To the reader: each result here is what a machine-learned model estimates the named functional would give, not a calculation or measurement. Some random noise has been added.

Next is the Cu (111)/ZnTiO$_3$ (0001) stack with F at a coverage of 0.46 ML between the layers (remark: not checked against measurements), where estimated r2SCAN puts the relaxed separation work at about 0.6 J/m^2.
The work of separation after relaxation for the Ir (001)/β-gallia-structured Al$_2$O$_3$ (100) boundary decorated with 6.1e14 atoms/cm² of N (remark: this method failed a lab check: a work of adhesion's change between two substrates), according to estimated r2SCAN+rVV10, is 1.1 J/m^2.
Q: What is the estimated r2SCAN relaxed work of separation (impurity left on the energetically preferred surface) for Ir (111)/ZnGa$_2$O$_4$ (001) with 8.0 atoms of H per square nanometre between film and substrate (remark: not checked against measurements)? A: 0.5 J/m^2.
For a system consisting of the K (110)-on-Ni$_2$Si (100) interface carrying 2.3 atoms of N per square nanometre (remark: not checked against measurements), the estimated r2SCAN work of separation is 1.27 J/m^2.
With estimated r2SCAN, the relaxed separation work (lower of the values for leaving the impurity on the film or on the substrate) for the Ni (111)/baddeleyite-structured ZrO$_2$ (111) stack with B at 13.2 atoms per nm² between the layers (remark: not checked against measurements) is 0.69 J/m^2.
For an overlayer of Sb (0001) on LaGaO$_3$ (120) with Ti impurities at 4.7e14 cm⁻² at the buried interface (remark: not checked against measurements), the relaxed interfacial work of separation expected from estimated r2SCAN is about 0.9 J/m^2.
For Bi$_2$O$_3$ (-101) coated with Ti (0001), with O at a dose of 9.9e14 cm^-2 at the boundary (remark: not checked against measurements), the estimated r2SCAN interfacial work of separation is 3.39 J/m^2.
Note on an interface holding C at a coverage of 0.43 ML between Ag (111) and baddeleyite-structured ZrO$_2$ (111) (remark: this method failed a lab check: a work of adhesion's change between two substrates): work of separation (relaxed, with the impurity staying on whichever surface gives the lower energy) with estimated r2SCAN+rVV10 is 0.3 J/m^2.
Estimated r2SCAN | Au (001)/LiTaO$_3$ (10-10) with B at an areal density of 5.7 nm^-2 between film and substrate (remark: not checked against measurements) | relaxed work of separation (cost per unit area of detaching the film, with the impurity on the more favourable face) | 0.64 J/m^2
Checked the estimated r2SCAN work of separation (relaxed separated slabs minus the joined interface, per unit area, with the impurity on its preferred side) for Au (111) on Ta-ended Ta$_2$N (0001) with a sheet density of 8.3e14 O atoms per cm² where the two meet (remark: not checked against measurements) and got 0.8 J/m^2.
This section concerns In (101)/LiF (001) with 5.4 atoms/nm² of Cl between film and substrate (remark: this method failed a lab check: a work of adhesion's change between two substrates), whose work of adhesion (energy per area to part the interface into relaxed surfaces, leaving the impurity where the energy is lower) in estimated r2SCAN+rVV10 is about 0.25 J/m^2.
For the relaxed separation work of the Au (111)/RuO$_2$ (100) junction incorporating Mn at 1 monolayer coverage (remark: this method has passed no lab check, and failed one on pairs that react), estimated r2SCAN+rVV10 yields 2.80 J/m^2.
If you need the work of separation (relaxed, with the impurity staying on whichever surface gives the lower energy) for RuAl (110)/MoC (10-10) with 4.1e14 atoms/cm² of Al between film and substrate (remark: not checked against measurements), estimated r2SCAN gives 1.81 J/m^2.
Checked the estimated r2SCAN interfacial work of separation (both surfaces relaxed, impurity retained by the one that binds it more strongly) for the CuZn (110)/Mo$_2$C (111) junction incorporating H at a dose of 5.4e14 cm^-2 (remark: not checked against measurements) and got about 1.8 J/m^2.
Here the relaxed adhesion energy (work per area to split the interface, minimized over which surface keeps the impurity) for Ir (111) deposited over N at an areal density of 8.2 nm^-2 on KCl (001) (remark: not checked against measurements) is given by estimated r2SCAN as about 0.2 J/m^2.
